Estimates for ideal, clean interfaces

{"formula": "cubic Mo3Ge(110)/tetragonal Cu2ZnSiTe4(110) interface", "xc": "estimated r2SCAN+rVV10", "remark": "this method failed a lab check: work of separation", "separation work [J/m^2]": 2.66}
{"formula": "cubic Fe4N(111)/rutile IrO2(101) interface", "xc": "estimated r2SCAN+rVV10", "separation work [J/m^2]": 4.81}
{"formula": "orthorhombic ZnGeN2(010)/spinel MgSc2S4(100) interface", "xc": "estimated r2SCAN+rVV10", "separation work [J/m^2]": 1.36}
{"formula": "Im-3m Fe(110) on Pmmn RuB2(100)", "xc": "estimated r2SCAN+rVV10", "separation work [J/m^2]": 4.19}
{"formula": "orthorhombic NbB(111)/hexagonal Ru(10-10) interface", "xc": "estimated r2SCAN+rVV10", "separation work [J/m^2]": 5.48}
{"formula": "Fm-3m Au(111) on R-3m BaTiF6(01-12)", "xc": "estimated r2SCAN+rVV10", "remark": "this method failed a lab check: work of separation", "separation work [J/m^2]": 0.32}
{"formula": "cubic Cu3Au(110)/stannite Cu2CdGeTe4(001) interface", "xc": "estimated r2SCAN+rVV10", "remark": "this method failed a lab check: work of separation", "separation work [J/m^2]": 1.37}
{"formula": "MAX-phase Ti2GaN(0001)/orthorhombic Pd2B(110) interface", "xc": "estimated r2SCAN+rVV10", "separation work [J/m^2]": 3.96}
{"formula": "Pm-3m NiAl(110) on Pm-3m NdB6(111)", "xc": "estimated r2SCAN+rVV10", "separation work [J/m^2]": 1.98}
{"formula": "P4/mmm NbIr(110) on Fm-3m Al(100)", "xc": "estimated r2SCAN+rVV10", "separation work [J/m^2]": 5.06}
{"formula": "I41/amd WB(001) on P42/mnm IrO2(100)", "xc": "estimated r2SCAN+rVV10", "separation work [J/m^2]": 3.13}
{"formula": "P6422 TaSi2(10-11) on C2/c Al2Ge2O7(110)", "xc": "estimated r2SCAN+rVV10", "remark": "this method failed a lab check: work of separation", "separation work [J/m^2]": 1.53}
{"formula": "hexagonal TaS2(0001)/rhombohedral KLaO2(0001) interface", "xc": "estimated r2SCAN+rVV10", "remark": "this method failed a lab check: work of separation", "separation work [J/m^2]": 0.47}
{"formula": "tetragonal HfH2(112)/orthorhombic SrCaGe(001) interface", "xc": "estimated r2SCAN+rVV10", "remark": "this method failed a lab check: work of separation", "separation work [J/m^2]": 1.54}
{"formula": "Pm-3m Ni3Ge(100) on I4/mmm Sr2ZnN2(001)", "xc": "estimated r2SCAN+rVV10", "remark": "this method failed a lab check: work of separation", "separation work [J/m^2]": 1.79}
{"formula": "rhombohedral Ga3PO7(11-20)/cubic CaO(100) interface", "xc": "estimated r2SCAN+rVV10", "separation work [J/m^2]": 1.6}
{"formula": "P63/mmc Hf(10-10) on Pmn21 Ag3PSe4(010)", "xc": "estimated r2SCAN+rVV10", "remark": "this method failed a lab check: work of separation", "separation work [J/m^2]": 2.88}
{"formula": "L12 ThRh3(111)/cubic FeNi3(111) interface", "xc": "estimated r2SCAN+rVV10", "separation work [J/m^2]": 3.77}
{"formula": "L12 ScRh3(110)/cubic AgBr(110) interface", "xc": "estimated r2SCAN+rVV10", "remark": "this method failed a lab check: work of separation", "separation work [J/m^2]": 2.04}
{"formula": "P21/m NbSe3(001) on Pm-3m TiRu(110)", "xc": "estimated r2SCAN+rVV10", "separation work [J/m^2]": 2.66}
{"formula": "pyrochlore Bi2Ru2O7(100)/rutile RuO2(110) interface", "xc": "estimated r2SCAN+rVV10", "separation work [J/m^2]": 1.58}
{"formula": "cubic HfW2(111)/L12 VIr3(111) interface", "xc": "estimated r2SCAN+rVV10", "separation work [J/m^2]": 5.95}
{"formula": "hexagonal Ti2InN(0001)/zinc-blende ZnTe(110) interface", "xc": "estimated r2SCAN+rVV10", "remark": "this method failed a lab check: work of separation", "separation work [J/m^2]": 2.32}
{"formula": "β-Ta2N(10-10)/rhombohedral RbDyS2(10-14) interface", "xc": "estimated r2SCAN+rVV10", "remark": "this method failed a lab check: work of separation", "separation work [J/m^2]": 1.65}
{"formula": "fcc Pd(110)/monoclinic MgV2O6(001) interface", "xc": "estimated r2SCAN+rVV10", "remark": "this method failed a lab check: work of separation", "separation work [J/m^2]": 1.11}
{"formula": "orthorhombic Pd3Te2(021)/rhombohedral Bi2Te3(0001) interface", "xc": "estimated r2SCAN+rVV10", "remark": "this method failed a lab check: work of separation", "separation work [J/m^2]": 0.66}
{"formula": "CoAl(110) on B-ended Ta2B(001) (CuAl2 structure)", "xc": "estimated r2SCAN+rVV10", "remark": "this method has passed no lab check, and failed one on pairs that react", "ideal work of separation (W_sep) [J/m^2]": 4.2}
{"formula": "P4mm BaTiO3(210) on P63mc CdS(11-20)", "xc": "estimated r2SCAN+rVV10", "separation work [J/m^2]": 0.61}
{"formula": "P-6m2 MoP(10-10) on P63/mmc La(0001)", "xc": "estimated r2SCAN+rVV10", "separation work [J/m^2]": 3.48}
{"formula": "cubic CoGa(111)/hcp Lu(0001) interface", "xc": "estimated r2SCAN+rVV10", "separation work [J/m^2]": 4.38}
{"formula": "tetragonal Si3Ge(210) [diamond structure (310)]/tetragonal GeO2(100) interface", "xc": "estimated r2SCAN+rVV10", "separation work [J/m^2]": 1.18}
{"formula": "half-Heusler ZrCoBi(110)/chalcopyrite CuBS2(101) interface", "xc": "estimated r2SCAN+rVV10", "separation work [J/m^2]": 1.4}